Estimates, from a fitted model

For each compound: ML-estimated lattice constant a [Å]; ML-estimated atomic volume [Å³]
Hf1.72Nb0.28RhC [P6_3/mmc, No. 194] = 4.653, 14.83
CdMnY4 [F-43m, No. 216] = 11.97, 27.2
Al4NiErSi2 [R-3m, No. 166] = 4.041, 17.64
Rb6MnSe3.96Te0.04 [P6_3mc, No. 186] = 11.09, 36.9
YFe1.92Ni0.08Si2 [I4/mmm, No. 139] = 3.863, 15.27
KH2 [I4/mmm, No. 139] = 5.276, 17.60
Mg0.72Li0.28 [P6_3/mmc, No. 194] = 4.700, 22.0
W3RbF9 [P-3, No. 147] = 7.35, 14.91
Yb3CoN [Pm-3m] = 5.396, 20.6
GdIrSn0.6Si2.4 [I4mm, No. 107] = 4.454, 18.18
Al7Cu3Pr [R-3c, No. 167] = 9.10, 16.30
Ag0.57K0.38Ni2S2 [I4/mmm, No. 139] = 4.938, 16.95
Nb0.9V0.1Se2 [P6_3/mmc, No. 194] = 3.455, 21.5
CuIn0.9Ga0.1Te2 [I-42d] = 6.219, 29.3
FeCa3N3 [P6_3/m, No. 176] = 7.62, 16.01
Eu2P6Rh7 [P-42_1m, No. 113] = 6.185, 15.98
N2H8SnBr6 [Fm-3m, No. 225] = 9.37, 17.37
Sr2As [I4/mmm, No. 139] = 4.688, 32.4
Ta12Os4Eu [Im-3, No. 204] = 7.54, 17.76
YCeP [P4/nmm, No. 129] = 4.249, 26.1
TmHO [Fm-3m, No. 225] = 5.105, 11.71
Sm2Ni2Pb [P4/mbm] = 7.49, 21.5
Cr2OTe [P6_3/mmc, No. 194] = 3.670, 15.54
CoSn2C6N6 [P-3, No. 147] = 7.39, 16.21
Pb3ZnRu2O9 [P63/mmc] = 5.336, 13.02
SrFeGe [P213] = 4.457, 22.7
Sn0.97Ge0.03S2 [P-3m1] = 3.653, 22.8
Os0.96Mn0.04 [P6_3/mmc, No. 194] = 2.938, 14.03